Machine-learned estimates follow: all values approximate what the named method would give, and none is a calculation or measurement. Some random noise has been added.

The segregation energy (best interface site versus semiconductor bulk, negative values favour pile-up) that surrogate r2SCAN assigns to C occupying one Ge site at the plane of contact between Ti5Si3 and Ge(110) (remark: an idealized interface) is -2.10 eV.
Note that the surrogate HSE06 binding energy (separated minus paired, all defects neutral) for the Al interstitial and the Ni_i defect on neighbouring sites in GeO2 (P3121) is 1.1 eV.
Within surrogate r2SCAN+rVV10, the relaxed adhesion energy (work per area to split the interface, minimized over which surface keeps the impurity) for the W(110)/TaN-ended tungsten carbide-type TaN(10-11) junction incorporating an amount of Cl equivalent to 0.17 ML (remark: this method has passed no lab check, and failed one on pairs that react) comes to 1.96 J/m².
For the defect in silicon made by adding a single Ag interstitial to the vacancy-dopant cluster B4V, we find the surrogate HSE06 sequential binding energy (energy with which the preformed neutral cluster holds one further neutral interstitial) to be about 3.91 eV.
The surrogate HSE06 value of the complex binding energy (sum of the two neutral formation energies minus that of the neutral pair) for α-quartz SiO2 containing Bi occupying one Si site and N occupying one O site as nearest neighbours is 5.5 eV.
Modelling the nearest-neighbour configuration of the C_As substitutional defect and Cu occupying one B site in zinc-blende BAs with surrogate HSE06, one finds that the binding energy (separated minus paired, all defects neutral) is 1.2 eV.
For an interstitial Fe atom at the interface of PdGa5 on Si(001) (remark: an idealized interface), the segregation energy per dopant atom at the surrogate r2SCAN level of theory is -2.16 eV.
Note that the surrogate HSE06 pair dissociation energy (energy needed to split the neutral pair into isolated neutral defects) for a pair of adjacent defects in germanium comprising the Ga_Ge substitutional defect and Zr substituting for Ge is -0.09 eV.
The interface segregation energy obtained with surrogate r2SCAN for the Al_i defect at an interface site in the amorphous Al2Mg2O5/Si(001) stack (remark: an idealized interface; a learned potential made the glass) is -2.8 eV.
In this work, the relaxed work of separation (impurity left on the energetically preferred surface) for the interface between Mg(0001) and W-ended tungsten carbide-type WC(0001) containing O impurities at 1.4e15 cm⁻² (remark: this method has passed no lab check, and failed one on pairs that react) at the surrogate r2SCAN+rVV10 level is about 1.32 J/m2.
For the binding energy (cost of moving the two defects far apart, all species neutral) of a single N atom replacing Si directly beside the Be-on-Ge substitution in SiGe (F-43m), surrogate HSE06 yields 1.7 eV.
The predicted pair binding energy (energy of the isolated neutral defects minus that of the neutral pair) for a single Ta interstitial next to substitutional Be on the Si site in silicon, using surrogate HSE06, is about 2.08 eV.
For the relaxed work of adhesion of the TiN(001)/Si2N2O(110) (sinoite structure) interface with B at 0.11 monolayer coverage (remark: not checked against measurements), surrogate r2SCAN yields 1.3 J/m².
For the segregation energy (minimum dopant energy over interface sites minus its energy within the semiconductor) for B at an interstitial site at the interface between La (fcc) and Si(001) (remark: an idealized interface), the surrogate r2SCAN value is -3.87 eV.
The surrogate r2SCAN functional places the relaxed separation energy per unit area for the interface between Cu(001) and baddeleyite-type ZrO2(-111) containing P at a coverage of 1/4 ML (remark: not checked against measurements) at 0.3 J/m2.
Evaluating the minimum segregation energy (interface minus semiconductor interior, at the most favourable site) for substitutional Sb on the Si site at the Si(001) face beneath a layer of Zr5Te4 (relaxed from COD 8101423) (remark: an idealized interface) with surrogate r2SCAN gives -1.21 eV.
Our surrogate HSE06 estimate of the neutral complex binding energy for the nearest-neighbour configuration of the Mg-on-Ge substitution and substitutional O on the Ge site in Ge is about 2.75 eV.
